# A fitted model's guesses for possibly hypothetical materials (not calculations)

crystal & functional & remark & EWF [eV] \\
\hline
Au$_3$Ta/HfSiO$_4$ stack & ML-DFT (r2SCAN) & a learned potential made the glass; this method failed a lab check & 4.65 \\
crystalline NiW/Al$_2$O$_3$ stack & ML-DFT (r2SCAN) & a learned potential made the glass; this method failed a lab check & 4.38 \\
PdSb/HfO$_2$ stack, interfacial oxygen 2 nm⁻² & ML-DFT (r2SCAN) & a learned potential made the glass; this method failed a lab check & 5.15 \\
Ta$_3$Ba/Al$_2$O$_3$ stack & ML-DFT (r2SCAN) & a learned potential made the glass; this method failed a lab check & 3.27 \\